Rough figures, taken from calculations and perturbed at random

[approximate HSE06] HfZrO4 (Pc), N on O's site next to Sr on Hf's site, an ordered alloy: (0/-1) CTL above the VBM = 2.29 eV
[approximate HSE06] wurtzite GaN (P63mc, hexagonal), (P_N–v_Ga) defect complex (remark: P_N–v_Ga(0) can rearrange into a lower defect; P_N–v_Ga can rearrange into a lower defect): (0/-1) CTL above the VBM = 2.04 eV
[approximate HSE06] 3C-SiC (F-43m), B on C's site next to B on C's site (remark: at or just beyond a band edge in HSE06): (+4/+1) CTL above the VBM = 0.06 eV
[approximate HSE06] monoclinic HfO2 (P21/c), W on Hf's site next to Y on Hf's site: (-1/-2) CTL above the VBM = 5.19 eV
[approximate HSE06] alpha-quartz SiO2 (P3221), Al on Si's site next to Zr on Si's site: (0/-1) CTL above the VBM = 1.54 eV
[approximate HSE06] alpha-Al2O3, (Ga_Al–Mg_Al) defect complex: (0/-1) CTL above the VBM = 0.5 eV
[approximate HSE06] β-Si3N4, (B_Si–Ti_Si) defect complex: (-1/-2) CTL above the VBM = 3.84 eV
[approximate HSE06] 2H-AlN, (Ge_Al–Hf_Al) defect complex: (+2/0) CTL above the VBM = 4.18 eV